Learned estimates of DFT results

ML-r2SCAN and r2SCAN+rVV10 predicts that Sr2CdSbAs [Cmc21, no. 36] has a real part of the refractive index of 3.05.
ML-r2SCAN with HSE06 band edges predicts that N on O's site in Ca3TeO6 [P21/c] (remark: further charges may be stable) has a (-/0) defect level below the bottom of the conduction band of 2.91 eV.
ML-r2SCAN gives Ti2Pb3O10 [P21] a crystal density of 7.95 g/cm3.
ML-r2SCAN gives Sc6Zr2O [C2/c, no. 15] a bulk/shear modulus ratio of 1.74.